ML-r2SCAN gives a neutral Bi vacancy in Cs5BiHfO3 [Cmc21] (Bi-rich) a total magnetic moment change ΔM of 0.96 μ_B. ML-r2SCAN gives BiZn2Ru9 [No. 123] a largest sphere-integrated spin magnetic moment of 0.65 μ_B. ML-r2SCAN gives CrZnO4 [No. 82] a largest longitudinal open-circuit electric field per unit uniaxial stress of 211 mV m/N. ML-HSE06 gives PbP2S7 [No. 42] an estimated smallest direct band-gap energy E_g,dir of 2.71 eV. ML-r2SCAN gives SrCo2ZnGa [I-4m2] an Im ε_inter at ħω = 0.5 eV of 46. ML-r2SCAN shifted to the HSE06 gap gives CrIn6O12 [No. 148] a long-wavelength birefringence of 0.104. ML-r2SCAN gives Ag3V16Th3Sb3O5 [No. 8] a N(E_F) of 0.455 per eV per atom. ML-r2SCAN+rVV10 gives Gd3Sm [No. 2] a vib. free energy (1000 K) of -570 meV per atom. ML-r2SCAN gives W2InAgO8 [No. 13] a mean energy of the longitudinal polar phonons of 55.9 meV. ML-r2SCAN gives Cu2Mo3C [No. 213] a saturation magnetic polarisation J_s of 0.052 T. ML-r2SCAN predicts that CoCu [P213] has a small-sphere absorption in water over the 700–1350 nm range of 3.88 μm²/μm³. ML-r2SCAN+rVV10 gives Sb8H24PbBrN2Cl3 [No. 36] a phonon band center of 839 cm-1. ML-r2SCAN predicts that Ru3Ir6CoLa8 [No. 82] has a minimum plasma energy ħω_p of 1.81 eV. ML-r2SCAN+U gives FeMgK2O6 [No. 2] an elastic stiffness constant C11 of 130 GPa. ML-r2SCAN gives InY3O6 [No. 148] a vib. free energy (200 K) of 48.7 meV per atom. ML-r2SCAN predicts that Sn2MgCaBa [No. 119] has a product of resistivity and mean free path of 96 ×10⁻¹⁶ Ω m². ML-r2SCAN+rVV10 gives rhombohedral MoS2(0001) on a SiC(110) [F-43m] substrate an interface dipole (ID) of -0.08 eV. ML-r2SCAN+rVV10 gives glassy Sb-B (15 at.% B, balance Sb, 2.444 g/cc) (remark: a learned potential made the glass; the potential biases the coordination) a CN_avg of 3.3. ML-r2SCAN predicts that a neutral Hf vacancy (V_{Hf}) in HfPd2Ta [No. 139] has a total magnetic moment change ΔM upon vacancy formation of 0.003 μ_B. ML-r2SCAN gives Zn2RhCu4 [No. 71] a spectral width of the hyperbolic regime of 0.000 eV. ML-r2SCAN predicts that In3Zr6Sr2 [No. 189] has an Im ε_inter at ħω = 1.25 eV of 27.0. ML-r2SCAN predicts that Au3Co2V3 [No. 189] has an elastic stiffness constant C11 of 256 GPa. ML-r2SCAN gives U3Cr8Al [P3m1] a max. plasma freq. of 1.55 eV. ML-r2SCAN+U gives IrY2RaO6 [No. 36] a V/N of 15.0 Å3/atom.